Approximate values from a learned model for known or invented materials (not first-principles results).

crystal; symmetry; system; method; result
Ni3GaGe2; P6/mmm; (30-31) surface; ML-RPBE; CO adsorption energy using the revised PBE functional of Hammer, Hansen and Nørskov -1.22 eV
GaSi5Mo4W; R-3; (0001) surface; ML-RPBE; CO adsorption energy using the revised PBE functional of Hammer, Hansen and Nørskov -1.64 eV
Y2Co2Al; Immm; (001) surface; an ML model of the study of adsorption in HSE06 (starting from r²SCAN's structures); DFT-HSE06 adsorption energy of atomic hydrogen -0.68 eV
Ba3Al2Si3; R32; (0001) surface; an ML model of the study of adsorption in HSE06 (starting from r²SCAN's structures); DFT-HSE06 adsorption energy of atomic oxygen -1.51 eV
CaSbPdBi2; P2_1/m; (100) surface; ML-DFT (r2SCAN); hydrogen adsorption energy calculated with the r²SCAN functional 0.16 eV
Ge2TeAs3Pt3S3; P2_1/m; (10-2) surface; ML-DFT (r2SCAN); oxygen adsorption energy calculated with the r²SCAN functional 0.99 eV
Ba4La2C9; C2/m; (13-1) surface; ML-RPBE; E_ads(N) from RPBE -0.29 eV
HfZr7Sc3In2; R-3m; (01-12) surface; an ML model of the study of adsorption in HSE06 (starting from r²SCAN's structures); HSE06 adsorption energy of H2O -1.10 eV
SeC; P6_3mc; (11-20) surface; an ML model of the study of adsorption in HSE06+D4 (starting from r²SCAN's structures); hydrogen adsorption energy E_ads at the HSE06-D4 level 0.40 eV
Na5TeO6; C2/m; (010) surface; ML-DFT (r2SCAN); hydrogen adsorption energy calculated with the r²SCAN functional -2.43 eV
ordered Cs0.5Rb0.5SnP; Pmc2_1; (100) surface; ML-RPBE; E_ads(O) from RPBE 0.10 eV
Ta3Al2BO12; P2/c; (010) surface; an ML model of the study of adsorption in HSE06 (starting from r²SCAN's structures); DFT-HSE06 adsorption energy of atomic sulfur 1.33 eV
Pt5AlP; P4/mmm; (111) surface; ML-DFT (r2SCAN); energy of adsorption of OOH (r²SCAN meta-GGA) 2.92 eV
Co2Zr3; Fm-3m; (110) surface; ML-RPBE; E_ads(N) from RPBE -2.37 eV
Sn4As3Se; R-3m; (10-11) surface; ML-RPBE; E_ads(O) from RPBE 0.92 eV
LaCu2GeP; P4/nmm; (101) surface; ML-RPBE; E_ads(H) from RPBE -0.26 eV